Learned estimates of DFT results (not calculations).

ML-r2SCAN+rVV10 with HSE06 band edges predicts that Mo2N(001) on top of ZnGa2O4(100) (remark: this method failed a lab check) has a barrier height Φ_Bn of 0.74 eV. ML-r2SCAN+rVV10 with HSE06 band edges predicts that VN(100) on top of Nd2O2Te(103) (remark: this method failed a lab check; 4f levels left out) has a barrier height Φ_Bn of 1.04 eV. ML-r2SCAN+rVV10 with HSE06 band edges gives TiN(100) on top of monoclinic HfZrO4(001) [ferroelectric hafnia (100)] (remark: this method failed a lab check) a barrier height Φ_Bn of 1.28 eV. ML-r2SCAN+rVV10 with HSE06 band edges predicts that Pbcn W2C(101) on R-3c Al2O3(0001) (remark: this method failed a lab check) has a barrier height Φ_Bn of 4.09 eV. ML-r2SCAN+rVV10 with HSE06 band edges gives Ag(110) on top of BaSb2O6(10-11) (remark: this method failed a lab check) a barrier height Φ_Bn of 1.19 eV. ML-r2SCAN+rVV10 with HSE06 band edges gives Fe3Si(111) on top of AgAlSe2(101) (remark: this method failed a lab check) a barrier height Φ_Bn of 0.85 eV. ML-r2SCAN+rVV10 with HSE06 band edges gives Zn(0001) on top of SiO2(001) (I-42d) (remark: this method failed a lab check) a barrier height Φ_Bn of 3.31 eV. ML-r2SCAN+rVV10 with HSE06 band edges predicts that Mg(0001) on top of Bi2In4S9(100) (remark: this method failed a lab check) has a barrier height Φ_Bn of -0.04 eV.